Surrogate-model predictions

| crystal | method | remark | work of separation [J/m²] |
|---|---|---|---|
| P-6m2 MoP(10-10) on Im-3m Na(110) | estimated r2SCAN+rVV10 | - | 1.71 |
| P6/mmm BaAg5(11-21) on Pna21 CdP2(010) | estimated r2SCAN+rVV10 | this method failed a lab check: work of separation | 1.27 |
| PtAl(100)/Pt2Ge(10-10) | estimated r2SCAN+rVV10 | - | 3.08 |
| Ni3C(11-23)/AlN(10-10) | estimated r2SCAN+rVV10 | this method failed a lab check: work of separation | 2.63 |
| ScPt3(100)/PtGe2(110) | estimated r2SCAN+rVV10 | - | 3.2 |
| Ta2Ni(110)/Bi4Se3(0001) | estimated r2SCAN+rVV10 | - | 2.76 |
| hexagonal Co(10-10)/PtSe2(0001) | estimated r2SCAN+rVV10 | - | 1.58 |
| TiGa3(001)/Zr2Ni(110) | estimated r2SCAN+rVV10 | - | 3.43 |